ML-r2SCAN predicts that an amorphous SiO2/HfO2 stack with an oxide layer whose cations are 75% phosphorus and 25% barium (remark: a learned potential made the glass; this method failed a lab check; the HfO2 is largely crystalline) has a ΔV_th of -0.749 V.
ML-r2SCAN gives an amorphous SiO2/HfO2 stack with an oxide layer whose cations are 75% cerium and 25% tantalum (remark: a learned potential made the glass; this method failed a lab check; the HfO2 is largely crystalline) a ΔV_th of -0.473 V.
ML-r2SCAN gives an amorphous SiO2/HfO2 stack with an oxide layer whose cations are 75% zirconium and 25% niobium (remark: a learned potential made the glass; this method failed a lab check; the HfO2 is largely crystalline) a ΔV_th of -0.087 V.
ML-r2SCAN gives an amorphous SiO2/HfO2 stack with an oxide layer whose cations are 75% indium and 25% sodium (remark: a learned potential made the glass; this method failed a lab check; the HfO2 is largely crystalline) a ΔV_th of -0.648 V.
ML-r2SCAN predicts that amorphous SiO2/HfO2 with an oxide layer of 75% Cs and 25% Te (remark: a learned potential made the glass; this method failed a lab check; the HfO2 is largely crystalline) has a ΔV_th of -1.826 V.
ML-r2SCAN gives an amorphous SiO2/HfO2 stack with an oxide layer whose cations are 75% cesium and 25% zirconium (remark: a learned potential made the glass; this method failed a lab check; the HfO2 is largely crystalline) a ΔV_th of -1.700 V.
ML-r2SCAN gives an amorphous SiO2/HfO2 stack with an oxide layer whose cations are 75% dysprosium and 25% tin (remark: a learned potential made the glass; this method failed a lab check; the HfO2 is largely crystalline) a ΔV_th of -0.311 V.
ML-r2SCAN predicts that an amorphous SiO2/HfO2 stack with an oxide layer whose cations are 75% tungsten and 25% titanium (remark: a learned potential made the glass; this method failed a lab check; the HfO2 is largely crystalline) has a ΔV_th of -0.191 V.
ML-r2SCAN gives an amorphous SiO2/HfO2 stack with an oxide layer whose cations are 75% molybdenum and 25% actinium (remark: a learned potential made the glass; this method failed a lab check; the HfO2 is largely crystalline) a ΔV_th of -0.391 V.
ML-r2SCAN gives a-SiO2/(La,V)O_x/a-HfO2 (interlayer with La:V = 50:50 and 10.9×10¹⁴ cations cm⁻²) (remark: a learned potential made the glass; this method failed a lab check; the HfO2 is largely crystalline) a ΔV_th of -0.386 V.
ML-r2SCAN gives an amorphous SiO2/HfO2 stack with an oxide layer whose cations are 75% ytterbium and 25% uranium (remark: a learned potential made the glass; this method failed a lab check; the HfO2 is largely crystalline) a ΔV_th of -0.146 V.
ML-r2SCAN predicts that amorphous SiO2/HfO2 with an oxide layer of 50% B and 50% Sn, at 3.6×10¹⁴ cations/cm² (remark: a learned potential made the glass; this method failed a lab check; the HfO2 is largely crystalline) has a ΔV_th of -0.084 V.
ML-r2SCAN gives an amorphous SiO2/HfO2 stack with an oxide layer whose cations are 75% terbium and 25% niobium (remark: a learned potential made the glass; this method failed a lab check; the HfO2 is largely crystalline) a ΔV_th of -0.285 V.
ML-r2SCAN gives amorphous SiO2/HfO2 with an oxide layer of 50% Nb and 50% Tb (remark: a learned potential made the glass; this method failed a lab check; the HfO2 is largely crystalline) a ΔV_th of -0.189 V.
ML-r2SCAN predicts that an amorphous SiO2/HfO2 stack with an oxide layer whose cations are 75% terbium and 25% lithium (remark: a learned potential made the glass; this method failed a lab check; the HfO2 is largely crystalline) has a ΔV_th of -0.589 V.
ML-r2SCAN predicts that an amorphous SiO2/HfO2 stack with an oxide layer whose cations are 75% strontium and 25% beryllium (remark: a learned potential made the glass; this method failed a lab check; the HfO2 is largely crystalline) has a ΔV_th of -0.956 V.
ML-r2SCAN predicts that an amorphous SiO2/HfO2 stack with an oxide layer whose cations are 75% strontium and 25% cesium (remark: a learned potential made the glass; this method failed a lab check; the HfO2 is largely crystalline) has a ΔV_th of -1.440 V.
ML-r2SCAN predicts that amorphous SiO2/HfO2 with an oxide layer of 75% Gd and 25% Nd (remark: a learned potential made the glass; this method failed a lab check; the HfO2 is largely crystalline) has a ΔV_th of -0.485 V.
ML-r2SCAN gives an amorphous SiO2/HfO2 stack with an oxide layer whose cations are 50% cerium and 50% germanium (remark: a learned potential made the glass; this method failed a lab check; the HfO2 is largely crystalline) a ΔV_th of -0.401 V.
ML-r2SCAN gives an amorphous SiO2/HfO2 stack with an oxide layer whose cations are 50% magnesium and 50% thulium (remark: a learned potential made the glass; this method failed a lab check; the HfO2 is largely crystalline) a ΔV_th of -0.286 V.
ML-r2SCAN gives amorphous SiO2/HfO2 with a dipole layer of Rb oxide (remark: a learned potential made the glass; this method failed a lab check; the HfO2 is largely crystalline) a ΔV_th of -2.192 V.
ML-r2SCAN predicts that amorphous SiO2/HfO2 with a dipole layer of Ce oxide (3.6×10¹⁴ cations/cm²) (remark: a learned potential made the glass; this method failed a lab check; the HfO2 is largely crystalline) has a ΔV_th of -0.486 V.
ML-r2SCAN predicts that an amorphous SiO2/HfO2 stack with an oxide layer whose cations are 75% strontium and 25% yttrium (remark: a learned potential made the glass; this method failed a lab check; the HfO2 is largely crystalline) has a ΔV_th of -1.012 V.
ML-r2SCAN predicts that an amorphous SiO2/HfO2 stack with an oxide layer whose cations are 75% germanium and 25% cerium (remark: a learned potential made the glass; this method failed a lab check; the HfO2 is largely crystalline) has a ΔV_th of -0.296 V.